{"formula": "Pt (110)/ZnSb₂O₆ (101) stack", "xc": "ML-r²SCAN+rVV10 with HSE06 band edges", "remark": "this method failed a lab check", "electron barrier [eV]": 0.3}
{"formula": "AgAcGe₂(101̄7) surface", "sg": "R3̄m, #166", "xc": "ML-DFT (PBEsol)", "surface energy [J/m²]": 0.9}
{"formula": "Sr₃SiI₂", "sg": "Immm, #71", "xc": "ML-r²SCAN+rVV10", "hole mass [m_e]": 0.6}
{"formula": "largely disordered LaMg gate electrode on a-Al₂O₃, interfacial oxygen 2 nm⁻²", "xc": "ML-r2SCAN meta-GGA", "remark": "a learned potential made the glass", "unrelaxed work of separation [J/m²]": 3.3}
{"formula": "K4TiBe2Ga4O12", "sg": "C2", "xc": "ML-GW (G₀W₀@r²SCAN)", "predicted band gap [eV]": 6.4}
{"formula": "bilayer of Fe₂IF(H₂O)", "xc": "ML-r²SCAN+rVV10", "remark": "this method failed a lab check", "work of separation [J/m²]": 0.38}
{"formula": "SrZnNiO3", "sg": "C2/m", "xc": "ML-r²SCAN+U", "electron effective mass [electron masses]": 0.8}
{"formula": "AsCrV₂O₆", "sg": "R3, #146", "xc": "ML-r²SCAN+U", "bulk modulus [GPa]": 207}
{"formula": "Ca₆GeSe₂S₃", "sg": "C2/m, #12", "xc": "ML-r²SCAN+rVV10", "bulk modulus [GPa]": 56}
{"formula": "Au₁₀Sn₆CoFe₃Ca₄", "sg": "P3m1, #156", "xc": "ML-r2SCAN meta-GGA", "plasma frequency [eV]": 3.1}
{"formula": "ordered GdIn₀.₅Ga₀.₅O₃", "sg": "P2₁/c, #14", "xc": "ML-HSE06 hybrid DFT", "static dielectric constant": 21}
{"formula": "SrGe₂F₁₁", "sg": "Ima2, #46", "case": "substitutional H on the Sr site", "xc": "ML-r²SCAN with HSE06 band edges", "remark": "further charges may be stable", "transition level above valence band (+1/0) [eV]": 2.0}
{"formula": "Mn₃N₂Cl₂", "sg": "R3̄m, #166", "xc": "ML-r2SCAN meta-GGA", "bulk modulus [GPa]": 40}
{"formula": "Fr₄Ga₆Cu₂₄GeAu₁₀(100) surface", "sg": "C2/m, #12", "xc": "ML-r2SCAN meta-GGA", "work function [eV]": 2.0}
{"formula": "Ag5S5Y2", "sg": "C2/m", "xc": "ML-r2SCAN meta-GGA", "plasma frequency [eV]": 2.1}
{"formula": "Ru₇Sn₃Ba₁₅O₃₅(101̄4) surface", "sg": "R3̄m, #166", "xc": "ML-r2SCAN meta-GGA", "work function [eV]": 2.9}
{"formula": "C₉H₁₀BrAsO", "sg": "Cc, #9", "xc": "ML-r²SCAN+rVV10", "electron effective mass [electron masses]": 5}
{"formula": "Si-La-O-N glass (cation ratio Si:La = 93:7, N/(N+O) = 0.22)", "xc": "an ML model of a learned potential", "density [g/cm³]": 2.8}
{"formula": "Ta₁₅Mn₁₆As", "sg": "R3, #146", "xc": "ML-r2SCAN meta-GGA", "shear modulus [GPa]": 94}
{"formula": "Al₅Ag₂Sr", "sg": "Immm, #71", "xc": "ML-r2SCAN meta-GGA", "plasma frequency [eV]": 5.0}
{"formula": "Bi₆YLa₅", "sg": "P3₂21, #154", "xc": "ML-r²SCAN+rVV10", "shear modulus [GPa]": 30}
{"formula": "interface of AlₓGa₁₋ₓAs (x = 0.8125) with AlₓGa₁₋ₓAs (x = 0.5625) on GaP₀.₈₇₅Sb₀.₁₂₅(001)", "xc": "ML-HSE06 + SOC", "remark": "this method failed a lab check", "hole barrier from the first layer into the second [eV]": -0.1}
{"formula": "Mg₃SmCsSe₃S₂", "sg": "Imm2, #44", "xc": "ML-r²SCAN+rVV10", "remark": "without LO-TO splitting", "highest zone-center phonon [cm⁻¹]": 388}
{"formula": "PbFrBrF₁₀", "sg": "C2/c, #15", "xc": "ML-HSE06 hybrid DFT", "predicted band gap [eV]": 4.6}
{"formula": "Mo3Rh3Pt", "sg": "P63/m", "xc": "ML-r²SCAN+rVV10", "shear modulus [GPa]": 134}
{"formula": "SiC₂N₄ (110)/InN (112̄0) interface, lattice match 2", "xc": "ML-r²SCAN+rVV10 with HSE06 band edges", "valence offset (film less substrate) [eV]": -1.1}
{"formula": "HfScGe₂(001) surface", "sg": "Amm2, #38", "xc": "an ML model of the study of adsorption in HSE06 (starting from r²SCAN+rVV10's structures)", "adsorption energy of CO by HSE06 [eV]": -1.4}
{"formula": "NiCo5Zn4", "sg": "P4/mmm", "xc": "ML-DFT (PBEsol)", "phonon-limited resistivity at 300 K [μΩ cm]": 9}
{"formula": "Zn₁₂Mg₃CaTe₁₆(110) surface", "sg": "I4̄m2, #119", "xc": "ML-r2SCAN meta-GGA", "surface energy [J/m²]": 0.3}
{"formula": "Hf₂Si₂Pd₄Ga", "sg": "I4/mmm, #139", "xc": "ML-r2SCAN meta-GGA", "predicted band gap [eV]": 0.0}
{"formula": "Ga3Cd2NbO6", "sg": "C2/m", "xc": "ML-HSE06 hybrid DFT", "predicted band gap [eV]": 0.1}
{"formula": "crystalline Pt₃Tc gate electrode on a-ZrO₂, interfacial oxygen 2 nm⁻²", "xc": "ML-r2SCAN meta-GGA", "remark": "a learned potential made the glass", "unrelaxed work of separation [J/m²]": 2.3}